These calculated values have been blurred a little, so none is exact

- monoclinic ZrO2, Hf on the Zr site beside C in place of one O atom: approximate HSE06 (remark: the host may rearrange around C_O(+4)) binding energy (positive if they attract) (C_O(+4) + Hf_Zr(0) → C_O–Hf_Zr(+4)) 0.12 eV
- α-Al2O3, Ge_Al-Mg_Al pair: approximate HSE06 transition level above valence band (+1/0) -0.08 eV
- wurtzite GaN, 1NN complex of Sn at a site normally held by Ga with substitutional Si on the Ga site: approximate HSE06 binding energy evaluated at the conduction band's bottom -0.3 eV
- HfSiO4 [I41/amd], La_Hf-Y_Hf pair: approximate HSE06 (remark: a lower state of La_Hf–Y_Hf(+1) may be missing) ε(+1/0) referenced to the valence band edge 0.29 eV
- wurtzite AlN, Ca_Al substitution next to a vacancy on the N site: approximate HSE06 pair binding energy at total charge 0 1.66 eV
- monoclinic HfO2, Ca replacing a Hf atom next to substitutional Nb on the Hf sublattice: approximate HSE06 (remark: the host may rearrange around Ca_Hf–Nb_Hf(+1)) thermodynamic +1/-1 level above the valence band 0.99 eV
- TiO2, interstitially diffusing He in the 0 charge state, rutile: approximate r2SCAN kinetic barrier to long-range diffusion (along [0 0 1]) 0.6 eV
- wurtzite ZnO, substitutional In on the Zn sublattice paired with Li replacing a Zn atom: approximate HSE06 (remark: Li_Zn probably holds its hole too weakly here) pair binding energy for a Fermi level at mid-gap 0.33 eV
- HfZrO4 [Pc], complex of C in place of one O atom and W substituting for Hf, an ordered alloy: approximate HSE06 (remark: some electrons of C_O–W_Hf(-4) may be the host's own) ε(-2/-4) measured down from the conduction band edge 0.38 eV
- wurtzite BeO, In_Be–V_Be complex carrying total charge -1: approximate r2SCAN migration energy (within the (0 0 1) plane) 1.86 eV
- BN [F-43m], Sn_B bound to a nearest-neighbour B vacancy, q = -2, zinc-blende: approximate r2SCAN migration barrier (in all three dimensions) 4.12 eV
- 3C-SiC, complex of B replacing a Si atom and B on the Si site: approximate HSE06 binding energy (positive if they attract) (Fermi level at mid-gap) -0.81 eV
- Si3N4, interstitial Sn carrying total charge 0, β-phase: approximate r2SCAN migration enthalpy (along [0 0 1]) 0.14 eV
- hexagonal La2O3 [P-3m1], F_O substitution next to a Sr atom occupying a La site: approximate HSE06 0/-2 transition level relative to the CBM (downward) -0.3 eV
- diamond, C vacancy paired with one S atom in place of a host C atom at nearest-neighbour distance: approximate HSE06 binding energy for S_C(0) + v_C(-1) → S_C–v_C(-1) 9.38 eV
- bixbyite Y2O3, extra, interstitial O atom next to an O atom at an interstitial site: approximate HSE06 pair binding energy at total charge -2 0.36 eV
- rock-salt MgO, Mg vacancy: approximate HSE06 -1/-2 level, VBM-referenced 1.21 eV
- alpha-quartz SiO2 [P3221], P_Si-V_O complex: approximate HSE06 (remark: the host may rearrange around P_Si–v_O(+2)) ε(+2/+1) − E_V 1.72 eV